crystal & symmetry & system & method & remark & result \\
\hline
rhombohedral HoInS₂(112̄0) surface & R3̄m & - & ML-r²SCAN+rVV10 & 4f levels left out & ionization energy 4.58 eV \\
triclinic CaCu₄MoWO₁₀ & P1̄ & - & ML-r²SCAN+U & - & hole mass 7.1 m_e \\
monoclinic lanthanum monosilicate (La₂SiO₅) & C2/c & yttrium incorporated on the lanthanum sublattice, in the growth that favours it most & ML-r²SCAN with HSE06 band edges & further charges may be stable & formation energy with Fermi level in mid gap 0.19 eV \\
hexagonal Hf₂Cu₂Sn & P6₃22 & - & ML-r2SCAN & - & plasma frequency 2.59 eV \\
monoclinic H₂C₃NO & C2 & - & ML-r²SCAN+rVV10 & - & mean electron effective mass 4.0 m_e \\
monoclinic KIn₅S₇(101̄) surface & P2₁/m & - & ML-r²SCAN+rVV10 & - & surface energy 0.46 J/m2 \\
rhombohedral K₂PtAg₃ & R3̄m & - & ML-r2SCAN & - & phonon-limited resistivity at 300 K 15.4 μΩ cm \\
Hf8WN3 & P2/m & (101) surface & ML-r2SCAN & - & surface energy 2.34 J/m2 \\
tetragonal NaAgTe(112) surface & P4/nmm & - & ML-r2SCAN & - & ionization energy 4.45 eV \\
amorphous Ta0.7Nd0.3O2.2 on GaN & - & - & ML-r²SCAN with hybrid band edges & a learned potential made the glass; this method failed a lab check; 4f levels left out & electron barrier 1.57 eV \\
monoclinic terbium disulfide (TbS₂) & P2₁/c & at 300 K & ML-r2SCAN & - & isotopically pure lattice thermal conductivity 2.85 W/(m K) \\
LiF(100)/ZnO(0001)B interface, coincidence cell 2 & - & - & ML-r²SCAN+rVV10 with HSE06 band edges & - & valence offset (film less substrate) -3.26 eV \\
c-BN(001) covered by Rh₂Si & - & - & ML-r²SCAN with HSE06 band edges & this method failed a lab check & electron barrier 3.39 eV \\
monoclinic Y₆Mg₆CoBi₂Rh₃ & P2₁/c & - & ML-r2SCAN & - & plasma frequency 2.09 eV \\
Hf(0001)–TiO2-terminated BaTiO₃(001) (cubic perovskite structure) interface & - & - & ML-r²SCAN+rVV10 & this method failed a lab check & work of separation 3.31 J/m² \\
Ho2Zr2Ga6Re3Mo & Cm & (001) surface & ML-r2SCAN & - & surface energy 1.72 J/m2 \\
MgS0.5625Se0.3125Te0.125/In0.8125Ga0.1875As on InAs(001) & - & - & ML-HSE06 with spin–orbit coupling & this method failed a lab check & hole barrier from the first layer into the second -1.30 eV \\
Y4LuON4 & C2/m & (20-1) surface & ML-r²SCAN+rVV10 & - & work function 2.26 eV \\
triclinic Sr₂Cu(SO₃)₃ & P1̄ & - & ML-HSE06 & - & electronic permittivity 2.86 \\
non-crystalline Ba-B-O-N (cation ratio Ba:B = 58:42, N/(N+O) = 0.23) & - & - & ML-r²SCAN+rVV10 & a learned potential made the glass & Young's modulus 39.4 GPa \\
Y0.5Bi0.5InO3/Ba0.5Pb0.5TiO3 on NdScO3(001) & - & - & an ML model of a dielectric-dependent hybrid with spin–orbit coupling & this method failed a lab check & hole barrier from the first layer into the second 0.05 eV \\
orthorhombic Ba₂MgIrO₆ & Fmmm & oxygen self-interstitial, in the growth that favours it most & ML-r²SCAN with HSE06 band edges & further charges may be stable & formation energy with Fermi level in mid gap 2.83 eV \\
non-crystalline Ge–Te–Se (17 at.% Ge, 33 at.% Te and 50 at.% Se) & - & - & ML-r²SCAN+D3 & a learned potential made the glass & formation energy -0.04 eV/atom \\
monoclinic FeSeS & P2₁/c & fluorine incorporated on the sulfur sublattice & ML-r²SCAN with HSE06 band edges & further charges may be stable & transition level above valence band (+1/0) 0.60 eV \\
orthorhombic TbZrPt₆(101) surface & Cmme & - & ML-r²SCAN+rVV10 & - & work function 4.61 eV \\
non-crystalline Si-Ti-O-N (cation ratio Si:Ti = 73:27, N/(N+O) = 0.05) & - & - & ML-r²SCAN+rVV10 & a learned potential made the glass & Young's modulus 71 GPa \\
TlScS2 & R-3m & - & ML-HSE06 & without LO-TO splitting & highest zone-center phonon frequency 330 cm-1 \\
Pt3Ni on amorphous HfSiO4 with 4.5 O/nm² between them & - & - & ML-r2SCAN & a learned potential made the glass & unrelaxed work of separation 1.21 J/m² \\
Al₀.₁₂₅In₀.₈₇₅As/In₀.₇₅Ga₀.₂₅As₀.₆₂₅P₀.₃₇₅ heterojunction, coherently strained to (001)-oriented InAs & - & - & ML-HSE06 with spin–orbit coupling & this method failed a lab check & hole barrier from the first layer into the second -0.05 eV \\
rhombohedral Ca₂P₂Se₆ & R3̄ & - & ML-r²SCAN+rVV10 & - & mean electron effective mass 1.02 m_e \\
trigonal Rb₃Co(BO₃)₂ & P3̄m1 & - & ML-r2SCAN & - & formation energy -2.05 eV/atom \\
trigonal InGeTe₃ & P3̄1m & - & ML-HSE06, on the structure from r²SCAN+rVV10 & - & electronic permittivity in HSE06 11.1 \\